Y2ZnGe2 (P4/mbm); ML-r2SCAN; ε2^inter(1.5 eV) 18.7
Ba3Sc4Mo2Au36 (I4/mmm); ML-r2SCAN; unsigned degree of spin polarisation at EF 0.3 %
Y3Zr3Si6Rh4 (R-3m); ML-r2SCAN; density of states at the Fermi energy 0.432 per eV per atom
Pu3Cu3S6O2 (I4/mmm); ML-r2SCAN; reflectance at the dip minimum 22.2 %
B3GeO7 (C2221); ML-r²SCAN+U and HSE06; maximum longitudinal piezoelectric coefficient d33* 0.9 pC/N
RbSF6 (R-3m); ML-r²SCAN shifted to the HSE06 gap; refractive index at 589 nm 1.47
VCuGaGe (P4/nmm); ML-r2SCAN; λ at the reflectance dip 521 nm
Zr2Pt (I4/mcm); ML-r2SCAN; highest plasma frequency ωp in any direction 3.01 eV
sodium niobium oxide (Fd-3m); ML-r²SCANh, of the electrons alone, at long wavelengths; refraction index 2.08
CdNiP2S7 (Pca21), temperature: 300 K; ML-r²SCAN+U; wavenumber below which vibrational modes carry 50% of the heat current 30.3 cm-1
F2CdSiS4 (Pmn21); ML-r2SCAN; combined IR intensity of all vibrational modes 2555 km/mol
La5Cu6O12 (P2/c); ML-r2SCAN; energy difference from the first conduction band to the next with the same spin 0.02 eV